Predictions of a model fitted to DFT (not first-principles results).

Calculations on a Cr3Ga/InGaAs2(001) stack with ML-r²SCAN yield an interface energy of 1.54 J/m².
With ML-r²SCAN, we obtain for amorphous Ca51Si49 oxide (remark: a learned potential made the glass) a static dielectric constant of 8.9.
With ML-r2SCAN+rVV10, we obtain for a Zn(0001)/Ta3N5(011) stack (remark: this method failed a lab check) a work of separation of 0.81 J/m².
With ML-r²SCAN, we obtain for tetragonal LaCaAl (space group P4/nmm) a formation energy of -0.25 eV per atom.
With ML-r2SCAN+rVV10 with HSE06 band edges, we obtain for the ML WSSe (S side down)/Td-WTe2 interface (remark: this method failed a lab check) an electron barrier of 0.59 eV.
With an ML model of a dielectric-dependent hybrid + SOC, we obtain for the junction between Y0.5Bi0.5Sc0.5In0.5O3 and KNbO3, pseudomorphic on SrHfO3(001) (remark: this method failed a lab check) an electron barrier from the first layer into the second of -1.91 eV.
Calculations on a Pd(111)/V-terminated V3Si(111) stack with ML-r2SCAN+rVV10 (remark: this method failed a lab check) yield a work of separation of 4.75 J/m².
Calculations on the (010) surface of Zr3AgC (space group Cmcm) with ML-r²SCAN yield a work function of 3.92 eV.